{"formula": "Ta₁₃ZnC₁₄", "sg": "R3̄, rhombohedral", "xc": "ML-r2SCAN", "rigidity modulus [GPa]": 211}